Rough figures, taken from calculations and perturbed at random

With approximate r2SCAN, we obtain for Nᵢ diffusion in silicon carbide in #186 (4H, charge state 0, unpaired electrons: 1) a (0 0 1) in-plane migration barrier of 2.62 eV.